The ML-estimated volume per atom of AsH6CN3F6 (room temperature) is 10.21 Å³.
GaOSbZn has an ML-estimated energy gap that is 0.59 eV.
PbCrO2Br    ML-estimated band gap    2.1 eV
In contrast, Lu2Ag4Ge2O9 has an ML-estimated hardness of 13 GPa.
Specification: ML-estimated volume per atom of K2SI4, 38.3 Å³
What's the ML-estimated volume per atom of Hf(SeO3)2? It's 14.93 Å^3.
The ML-estimated modulus of compression of FeSe5O5 is on the order of 39.8 GPa.
Importantly, the ML-estimated formation enthalpy of Al0.03Ga0.97N is -0.77 eV/atom.
Working with LiSr0.99Mg0.01CO3F? Remember its ML-estimated bandgap is 7.1 eV.
Furthermore, Zr6Os0.03Fe0.97Bi2 exhibits an ML-estimated highest optical mode frequency of 227 cm⁻¹.
Ir0.56Co0.44O2 is described by an ML-estimated enthalpy of formation of -1.0 eV/atom.
At ambient conditions the ML-estimated band gap of Pr2Ge4MoO14 is 4.1 electronvolts.
yeah Ca3Ir(CP)3 has an ML-estimated Young's modulus of 104 GPa
Nominal ML-estimated Debye temperature of Ba2Si2Sb2OF2: 223 K
If I recall correctly, HfS0.9Te1.1 has an ML-estimated band gap energy of 0.55 eV.
One useful number: Cs3PrF6 has an ML-estimated melting point T_m of 1300 K.